# ML estimates for materials that may not exist (not calculations)

We ran ML-r2SCAN+rVV10 on SiPAlO$_{x}$ glass (Si:P:Al = 85:11:4) (remark: a learned potential made the glass) and found that its elastic modulus is 65 GPa.